Estimates, from a fitted model

Table. ML-estimated bulk modulus [GPa].
SnPtSe (Pca2$_{1}$) | 135